Surrogate-model predictions

Formula; Theory; Remark; Work of separation [J m⁻²]
Fm-3m ZrN(100)/Pnma BaCl2(100); surrogate r2SCAN+rVV10; this method failed a lab check: work of separation; 0.59